{"compound": "iridium zirconium sulfide IrZr3S6", "space_group": "P21, #4", "method": "ML-DFT (r2SCAN)", "plasma frequency [eV]": 1.82}
{"compound": "YRh5 intermetallic", "space_group": "P6/mmm, #191", "system": "(10-13) surface plane", "method": "ML-DFT (r2SCAN)", "surface energy [J/m²]": 2.02}